Calculated results with some random noise added

o-hafnium(IV) oxide (Pca2_1), carbon-yttrium pair (C_O–Y_Hf) by approximate HSE06 -> E_bind for (C_O–Y_Hf)′ formed from C_O× + Y_Hf′ (energy cost of separating the pair) 0.03 eV
diamond cubic elemental silicon, indium-platinum pair (In_Si–Pt_Si) by approximate HSE06 -> E_bind for E_F at midgap (energy cost of separating the pair) 0.6 eV
quartz (silicon(IV) oxide) (P3_221), phosphorus-vacancy pair (P_Si–Va_O) by approximate HSE06 (remark: the host may rearrange around P_Si–v_O(+2)) -> E_bind for (P_Si–Va_O)•• formed from P_Si• + Va_O• (energy cost of separating the pair) -0.19 eV
wurtzite AlN (P63mc), S on N's site next to Sc on Al's site by approximate HSE06 -> E_bind for (S_N–Sc_Al)• formed from S_N• + Sc_Al× (energy cost of separating the pair) 0.41 eV
β-trisilicon tetranitride, oxygen-oxygen pair (O_N–O_N) by approximate HSE06 -> E_bind for (O_N–O_N)•• formed from O_N• + O_N• (energy cost of separating the pair) -0.22 eV
monoclinic zirconium(IV) oxide (P2_1/c), nitrogen-niobium pair (N_O–Nb_Zr) by approximate HSE06 -> E_bind for (N_O–Nb_Zr)′′ formed from N_O′ + Nb_Zr′ (energy cost of separating the pair) -0.41 eV
cubic gallium monoarsenide, beryllium-sulfur pair (Be_Ga–S_As) by approximate HSE06 -> E_bind for neutral defects (energy cost of separating the pair) 1.83 eV
2H-tungsten(IV) selenide, vacancy-vacancy pair (Va_Se–Va_W) by approximate HSE06 (remark: a lower state of v_Se–v_W(-1) may be missing) -> E_bind for (Va_Se–Va_W)′ formed from Va_Se× + Va_W′ (energy cost of separating the pair) 2.17 eV